Values estimated by a neural network for known or invented materials:

When MnWO₄ (Cm, no. 8) is calculated with ML-DFT-r2SCAN (remark: without LO-TO splitting), the highest phonon wavenumber at q = 0 (without LO–TO splitting) is 903 cm⁻¹. When amorphous Sb95Y5 oxide is calculated with ML-DFT-r2SCAN (remark: a learned potential made the glass), the predicted E_gap (incl. tail states) is 2.38 eV. When the point defect V_Sb in YTaRhIrSb₂ (I2₁2₁2₁, no. 24) is calculated with ML-r2SCAN with HSE06 band edges (remark: further charges may be stable), the ε(0/−) − E_v is 0.65 eV. We ran ML-r2SCAN+rVV10 on P63/mmc Zr(0001) on P6/mmm YSi2(11-20) (remark: this method failed a lab check) and found that its work of separation W_sep is 3.10 J/m2.